Surrogate-model predictions

cubic Rb2Se(111) deposited on tetragonal Sr3SiO5(110)
functional: ML-r2SCAN+rVV10
work of separation: 0.77 J/m²